Rough figures, taken from calculations and perturbed at random

monoclinic HfO2, W atom occupying a Hf site next to Y replacing a Hf atom by approximate HSE06 (remark: the host may rearrange around Y_Hf(+1)) => binding energy (positive if they attract) (Fermi level at the host's own trapped hole's level) 0.13 eV